Output of a DFT surrogate for possibly hypothetical materials

## cubic V3Sn(100)/rhombohedral In5Cl9(10-11)
ML-r2SCAN+rVV10 results
remark: this method failed a lab check
interface separation energy: 1.6 J/m2

## Sc3Si2Ga6 (011) surface (Pmmn)
ML-r2SCAN results
surface formation energy: 1.1 J/m2

## Ti2Mn3Co (131) surface (Cmcm)
ML-r2SCAN results
work function Φ: 4.0 eV

## Re2P on AlSb(110)
ML-r2SCAN results
areal energy density of the interface: 1.3 J/m2

## Y2Zr2O4NI3 (P21/m)
ML-r2SCAN and r2SCAN+rVV10 results
electronic contribution to the dielectric constant: 4.8

## Ta2O5-TiO2-BaO glass (molar ratio 39.9:44.8:15.4)
ML-r2SCAN+rVV10 results
remark: a learned potential made the glass
mass density (ρ): 6.5 g/cc

## tungsten oxytetrafluoride (P4/n)
ML-r2SCAN results
G: 11 GPa

## CsTl2TaO4 (Pmn21)
ML-r2SCAN+rVV10 results
formation energy from the elements: -2.0 eV atom⁻¹